Crystal & Space group & Theory & Result \\
\hline
Sb$_{3}$FeAu$_{8}$ & R3m & ML-r2SCAN & spin polarisation P(E$_{F}$) -5 % \\
Mn2Fe2IrPtGa2 & P-4m2 & ML-r2SCAN & (ρλ)_max (worst transport axis) 25 ×10⁻¹⁶ Ω m² \\